Estimates for ideal, clean interfaces

Within ML-r2SCAN+rVV10, P6422 TaSi2(10-11) on R-3m KDyS2(0001) (remark: this method failed a lab check: work of separation) is found to have a separation work of 0.38 J/m². P-3m1 SnS2(0001) on I4/mmm Rb2CaH4(001) was studied in ML-r2SCAN+rVV10, where its separation work equals 0.22 J/m².